| Crystal | Method | Interface energy [J/m²] |
|---|---|---|
| ScIn3 on AlGaN2(10-10) | ML-r2SCAN | 0.38 |
| Zr5Pb3 on AlGaN2(10-10) | ML-r2SCAN | 0.13 |